The numbers that follow are not calculations or measurements: all are machine-learned estimates of what the specified method would give. Some random noise has been added.

[estimated r2SCAN] The interface segregation energy (referenced to the dopant inside the semiconductor, negative if the best interface site attracts it) for a substitutional Se atom at the interface between Ni₃Ge and Si(110) (remark: an idealized interface) is about -1.3 eV.
With the estimated HSE06 functional, the binding energy (positive if they attract) (between neutral defects) for W_{Si}–Pt_{Ge} in zinc-blende GeSi (F4̄3m, modeled as an ordered alloy) works out to about 0.7 eV.
The estimated HSE06 number for the binding energy (positive if they attract) (between neutral defects) of the Ru<sub>Ge</sub>–Mn<sub>i</sub> center in Ge is 1.61 eV.
The value we adopt for the estimated r2SCAN film-substrate work of separation (including relaxation, with the impurity remaining on the surface where it is more stable) of Os(0001) on ZrO₂(101) (tetragonal zirconia type) with 4.4e14 H atoms per square centimetre where the two meet (remark: not checked against measurements) is 0.8 J/m^2.
